Estimates, from a fitted model

Columns: ML-estimated characteristic Debye temperature [kelvin]; ML-estimated melting point [K]; ML-estimated shear modulus [GPa]; ML-estimated thermal conductivity κ [W/(m K)]
CaGe2(YO4)2: 450 1916 47.5 2.8
Hf-Ir compound Hf11Ir10: 230 3014 59 39
Hf3Ge2Te6: 190 1372 24.2 1.0
Eu-Pd-Pb compound EuPd2Pb (Fm-3m): 140 1348 20.8 11
La5AgSn3: 180 1550 24.6 1.0
V-Ni-Ag compound VNiAg5: 240 1165 39.6 28
Pb0.5Ge0.5Se0.4Te0.6: 160 877 13.6 0.55
lanthanum platinum silicide (LaPt1.1Si0.9): 230 1908 35.1 5.9
V3Cd2As2O2: 290 1481 48.4 3.0
CaV0.3Sb0.7P2O8: 480 1341 41.8 2.9
Ba0.92Ni4Sb2.4Si9.6: 420 1298 58 19
calcium strontium palladium phosphide (Ca0.2Sr0.8Pd3P) (I4_1md): 230 1441 41.5 16
Ba-Bi-Pt compound BaBi2Pt: 160 1273 21.9 9
K(PtS)2: 160 1163 14.1 7.0
Hf-Ru compound Hf0.09Ru0.91: 440 2348 150 33
Fe-Hf-Ti compound Fe2Hf0.5Ti0.5: 420 1792 84 14
LiFe2IO6: 390 1129 37.7 2.6
Zr3Al0.92Ga0.08CN (P63/mmc): 540 2426 112 15
SrCu2P0.2As1.8 (I4/mmm): 260 1292 31.6 14
Mo-W compound Mo0.18W0.82: 390 3259 155 130
Eu4Te16Pt3: 160 1232 19.6 1.6